Crystal	Space group	Case	Theory	Result
LaMn$_{2}$CdAsPd$_{4}$	P4mm	(110)-oriented surface	ML-RPBE	adsorption energy of H by RPBE -0.31 eV
ScNi$_{6}$Ge$_{6}$	Immm	(010)-oriented surface	an ML model of the study of adsorption in HSE06 (starting from r2SCAN+rVV10's structures)	adsorption energy of O by HSE06 -0.28 eV
Zr3Sc2Ge6S8	I212121	(013) surface	ML-RPBE	adsorption energy of N by RPBE 0.19 eV
BaLa$_{2}$Mg	P4mm	(110)-oriented surface	ML-RPBE	adsorption energy of OH by RPBE -1.96 eV
Ti$_{3}$Fe$_{2}$Cu	P4/mmm	(110)-oriented surface	ML-r2SCAN	adsorption energy of Cl by r2SCAN -2.60 eV
ThFe$_{4}$Al$_{8}$	I4/mmm	(107)-oriented surface	ML-RPBE	adsorption energy of O by RPBE -1.76 eV
SrCaGe4	Immm	(105) surface	ML-RPBE	adsorption energy of CO by RPBE -0.30 eV
Y$_{2}$CoAu$_{5}$	R3m	(0001)-oriented surface	ML-r2SCAN	adsorption energy of HCOO by r2SCAN -2.61 eV